ML-DFT-r2SCAN predicts that Ba3PO4N (space group P2_1/c, no. 14) has an effective mass of a hole (m*h) of 4 m0.

ML-DFT-r2SCAN gives hafnium selenite (space group P2_1/c, no. 14) an effective mass of a hole (m*h) of 3.2 m0.

ML-DFT-r2SCAN gives AgBa2B5O10 (space group P2_1/m, no. 11) an effective mass of a hole (m*h) of 9 m0.

ML-DFT-r2SCAN gives AgCaAsO4 (space group Fdd2) an effective mass of a hole (m*h) of 5 m0.